These calculated values have been blurred a little, so none is exact

At the approximate HSE06 level, a V_O vacancy beside La in place of one Hf atom in monoclinic HfO2 shows a binding energy (positive if they attract) (La_Hf(-1) + v_O(-1) → La_Hf–v_O(-2)) of 0.05 eV.